{"formula": "monoclinic CoAl2Si2", "sg": "C2/m", "xc": "ML-DFT-r2SCAN", "vibrational free energy (1000 K) [meV/atom]": -265}